These calculated values have been blurred a little, so none is exact.

Approximate r2SCAN meta-GGA migration barrier (in all three dimensions) for the Ru–vacancy pair moving on the Ti sublattice in TiN (titanium nitride) (Fm-3m, no. 225, rock-salt) (remark: The lowest form has the vacancy as far from the guest as the definition allows, so they may repel, and be kept together only by the definition): 3.6 eV.
Approximate r2SCAN meta-GGA predicts the free energy of segregation to grain boundaries for the F impurity in Ni at T = 700 K to be about -1.3 eV.
Entry for tetragonal Cu2CdSiTe4(001) on cubic GeTe(100): approximate r2SCAN+rVV10 work of separation = 0.33 J/m².
Using approximate r2SCAN+rVV10 with HSE06 band edges, we find that the valence offset (film less substrate) for monoclinic GeS2(001) with a triclinic HfZrO4(101) [baddeleyite (-101)] overlayer is -1.01 eV.
With the approximate HSE06 + spin-orbit coupling functional, the electron barrier from the first layer into the second for the interface of Ge with Hg0.3125Zn0.6875S0.75Te0.25, coherently strained to (110)-oriented Ge (remark: this method failed a lab check: barrier for electrons) works out to about -0.26 eV.
The predicted metastable transition level below conduction band (+2/+1) for N on O's site next to interstitial H in theta-Al2O3 (C2/m), using approximate HSE06 hybrid DFT, is 5.8 eV.
[approximate r2SCAN meta-GGA] The segregation energy (from the interior of GaSb) for Cd in place of Ga at the interface of InAs on GaSb(001) (1.33×10¹⁴ per cm²) is -0.01 eV.
This section concerns a substitutional Ga impurity at the Sn site in alpha-tin monoxide, whose transition level above valence band (+1/0) in approximate HSE06 hybrid DFT is about -0.13 eV.
Within the approximate r2SCAN meta-GGA approximation, the metastable transition level above valence band (0/-1) for a substitutional N impurity at the O site adjacent to a substitutional N impurity at the O site in m-zirconia takes the value about 2.5 eV.
With approximate HSE06 hybrid DFT, the binding energy (positive if they attract) (Fermi level at the conduction band's bottom) for a Zn vacancy defect adjacent to an interstitial H atom in InGaZnO4 (IGZO) (P2/m, no. 10, an ordered alloy) is about 2.2 eV.
Applied to a substitutional Cd impurity at the Ga site adjacent to a substitutional In impurity at the Ga site in hexagonal gallium nitride, approximate HSE06 hybrid DFT gives the binding energy (positive if they attract) (between neutral defects) as -0.1 eV.
The approximate r2SCAN meta-GGA energy relative to the main interface site (in place of Si, in the first atomic layer of Si0.5Ge0.5) for the Si0.5Ge0.5/Si(110) heterojunction with In on an interfacial Ge or Si site (1.19×10¹⁴ per cm²) (remark: the alloy is an ordered stand-in) is 0.05 eV.
